Estimates, from a fitted model

For each compound: ML-estimated bulk modulus [GPa]; ML-estimated thermal conductivity k [W/(m K)]; ML-estimated atomic volume [Å³]; ML-estimated θ_D [K]; ML-estimated melting point [K]
GeIr3 = 303 6.0 14.14 280 1800
Zr3.6Sn0.4 = 94 8 23.0 250 1900
Cl6PtSr = 19.0 0.9 26.1 160 690
Gd2Pd2O7 = 193 5.3 12.00 440 1900
CrGa8O15 = 151 4.3 11.42 500 1600
Cu3Au0.8Ir0.2 = 163 78 12.96 280 1200
NaNdCoWO6 = 138 2.2 11.88 400 1700
GdPd2.97Rh0.03B0.44 = 146 17 16.01 250 1600
ruthenium monohydride (RuH) = 261 56 7.95 520 1400
ScSBr = 25.5 4.0 25.3 240 1400
EuFeGe3 (I4mm, #107) = 72 9 18.83 280 1200
MgZnMo3O8 = 172 4.5 10.87 500 1600
TbBrO = 47.8 3.1 20.0 240 1700
Pr2SrAl2O7 = 165 3.8 11.83 570 2000
AgBa2O = 27.9 2.3 32.2 160 1100
Co2Si2O7 = 117 7.4 10.39 600 1500
AuCuS2 = 53 2.3 18.50 210 960
Ce0.8Eu0.2 = 17.1 7.0 38.0 130 860
Eu0.06Yb0.94P = 95 3.2 21.9 270 2000
V3In0.036Sn0.864 = 154 6.7 15.13 380 1700
titanium(III) sulfide (Ti2S3) = 88 2.6 17.55 450 1700
Ta3N (P42/n, #86) = 263 16 14.48 320 2700
C4S3F4 = 7.8 2.0 15.93 190 320
PdP (F-43m, #216) = 135 18 15.46 280 1200
Mn1.72Zn1.28O4 = 195 4.6 10.64 510 1800
Ni2Ga2C = 140 27 11.91 350 1100
MgMnH9 = 30.0 3.2 8.28 530 540
antimony oxybromide (SbOBr) = 25.0 1.5 22.5 170 660
CN2 = 86 76 8.61 750 610
LuHS = 98 5.6 14.63 350 1900
Hf6Mn3HO8 = 176 3.8 12.08 400 2200
YPtSi = 142 16 18.38 300 2000